Approximate values: calculated results with some random noise added.

Note on RbHoO2(0001) [R-3m] on top of KAuO2(011) [Pmmm] (remark: 4f levels left out): valence offset (film less substrate) with approximate r2SCAN+rVV10 with HSE06 band edges is 1.76 eV.
Checked the approximate r2SCAN+rVV10 with HSE06 band edges conduction offset (film less substrate) for SrZrO3(001) [Pnma] on top of ScAlN2(010) [Pmc2_1] [wurtzite (10-10)] and got about -0.76 eV.
The transition level above valence band (-2/-4) obtained with approximate PBE0 for the Si(Hf)–Ta(Hf) center in ordered Hf0.5Zr0.5O2 (#7, modeled as an ordered alloy) (remark: some electrons of Si_Hf–Ta_Hf(-2) may be the host's own; some electrons of Si_Hf–Ta_Hf(-4) may be the host's own; Si_Hf–Ta_Hf(-4) may not be converged) is about 5.8 eV.
Based on approximate r2SCAN with HSE06 band edges, the hole barrier for the CaAl2/AlGaN2(0001) contact (remark: this method failed its lab check) is estimated at 2.04 eV.
Note that the approximate r2SCAN transition level above valence band (+1/-1) for the C(Si)–Cu(i) center in diamond cubic silicon (#227) (remark: the host may rearrange around C_Si–Cu_i(-1)) is 0.99 eV.
In the case of Ge on Ga's site next to Ge on Ga's site in β-Ga2O3 (C2/m) (remark: at or just beyond a band edge in HSE06), the transition level above valence band (+2/0) from approximate HSE06 is about 4.39 eV.
